Rough figures, taken from calculations and perturbed at random

approximate DFT-HSE06 predicts that N incorporated on the O sublattice adjacent to Si incorporated on the Y sublattice (NO–SiY) in bixbyite yttrium(III) oxide has a trap depth E_c − E_t (3+/2+) of 4.17 eV.
approximate DFT-HSE06 gives C incorporated on the O sublattice adjacent to C incorporated on the O sublattice (CO–CO) in cubic indium sesquioxide (remark: C_O–C_O(+6) may not be converged; a level of C_O–C_O may be missing) a trap depth E_c − E_t (6+/4+) of 2.2 eV.
approximate DFT-HSE06 predicts that O incorporated on the P sublattice adjacent to a missing P atom (OP–VP) in zincblende gallium(III) phosphide (remark: the host may rearrange around O_P–v_P(+2); the host may rearrange around O_P–v_P(0); O_P–v_P can rearrange into a lower defect) has a trap depth E_c − E_t (2+/0) of 1.59 eV.